However they are worded, all statements below give machine-learned estimates of the named method's results, not calculations or measurements. Some random noise has been added.

For reference, the ML-estimated r²SCAN+rVV10 relaxed film-substrate work of separation for the In (101)/HfSiO$_4$ (101) interface with Cl at 0.90 monolayer coverage (remark: this method failed a lab check: a work of adhesion's change between two substrates) is 0.9 J m⁻².
This section concerns the Ir (111)/Pt-terminated PtCoO$_2$ (0001) stack with 12.5 Cl atoms per square nanometre between the layers (remark: not checked against measurements), whose separation energy per unit area (after relaxation, impurity kept on the side that minimizes the energy) in ML-estimated r²SCAN is 0.89 J m⁻².
Within ML-estimated HSE, the incremental binding energy (separate cluster and interstitial minus the combined complex, all neutral) for a single Fe interstitial trapped by a vacancy with one Zn on neighbouring lattice sites in diamond-cubic germanium comes to 2.9 eV.
Estimated interface segregation energy for Al on a host lattice site located at the Si (111)/Rh$_2$Sn (relaxed from COD 1522864) boundary (remark: an idealized interface) (ML-estimated r²SCAN): -1.18 eV.
In the case of the Sc_i defect at the interface of Si (100) with an overlayer of a-Sc$_{0.8}$Y$_{0.2}$O$_{1.5}$ (remark: an idealized interface; a learned potential made the glass), the dopant segregation energy (positive if the dopant prefers the semiconductor interior to every interface site) from ML-estimated r²SCAN is -2.8 eV.
At the ML-estimated r²SCAN+rVV10 level, the film-substrate work of separation (including relaxation, with the impurity remaining on the surface where it is more stable) for Al (111) on B-terminated VB$_2$ (0001) with an amount of S equivalent to 3/4 ML between them (remark: this method has passed no lab check, and failed one on pairs that react) is about 0.37 J m⁻².
If ML-estimated HSE is used for Zn on Si's site next to interstitial Ta in zinc-blende SiGe (F-43m, an ordered alloy), the resulting Eb for neutral pair from neutral constituents (isolated defects minus complex) is 1.9 eV.
With ML-estimated r²SCAN+rVV10, the work of separation for Cu (001) deposited over F at an areal density of 2.2 nm^-2 on V$_2$C (111) (remark: this method has passed no lab check, and failed one on pairs that react) is 2.4 J m⁻².
Result for a single Co interstitial added to a vacancy decorated with one Te on adjacent substitutional sites in Ge (remark: all defects neutral), ML-estimated HSE level, incremental interstitial binding energy: about 3.0 eV.
For reference, the ML-estimated r²SCAN segregation energy per dopant atom for a single Ru interstitial located at the Si (110)/ZrC boundary (remark: an idealized interface) is -2.6 eV.
For the complex formed by Zr at an interstitial site and a H substitutional on S in zinc-blende SZn (F-43m), we find the ML-estimated HSE Eb (neutral pair from neutral constituents, isolated defects minus complex) to be 3.0 eV.
Turning to an overlayer of Ba (110) on LaB$_6$ (111) with B at an areal density of 11.4 nm^-2 at the buried interface (remark: this method has passed no lab check, and failed one on pairs that react), the ML-estimated r²SCAN+rVV10 relaxed adhesion energy (work per area to split the interface, minimized over which surface keeps the impurity) amounts to 2.08 J m⁻².
